These calculated values have been blurred a little, so none is exact

Within approximate hybrid DFT (HSE06), vacancy-assisted diffusion of substitutional sulfur on silicon sites in 4H-SiC (P6₃mc, no. 186) (q = +1, unpaired electrons: 1) is found to have a migration barrier within the (0 0 1) plane of 6.18 eV.

B migration by the interstitial mechanism in CdTe (F-43m) (zinc-blende, charge +3) was studied in approximate DFT (r2SCAN), where its migration barrier for 3D percolation equals 1.05 eV.